# Properties predicted by machine learning for possibly hypothetical materials (not simulated directly)

crystal & symmetry & method & result \\
\hline
CaLi3Ge & Cmcm, No. 63 & ML-DFT (r2SCAN) & 400–700 nm absorption cross section per volume of a sphere in water in the small-particle limit 20.1 μm²/μm³ \\
CuNiF4 & Cmmm, No. 65 & ML-r2SCAN+U & maximum spin moment within an atomic sphere 1.76 μ_B \\